Estimates, from a fitted model

For each compound: ML-estimated volume per atom [Å³]; ML-estimated bulk modulus B [GPa]
GdAsS₂O₈: 13.49 46
Mo₂MnCa₂Cl₂O₆: 15.73 69
Ce₄Al₃ErSe₁₂: 25.5 61
Sn2Cu: 21.2 72
Al₃FeGeMnO₉: 10.88 170
GaSbSe3: 27.1 27
TmSb₃Ni: 22.6 90
AgVS₃: 17.62 67
Ca₁₂C₅N: 24.1 47
Ta₂TeC₆Br₂F₂: 20.1 16
Y2F3: 16.68 67
Cr₂NdCaO₅: 11.77 150
MoReCoO₆: 11.15 160
NdSn2Rh2 (I4/mmm): 20.5 110
CsSb₃Br₃Cl₄: 32.6 14
Fe₃OSr₅: 33.2 26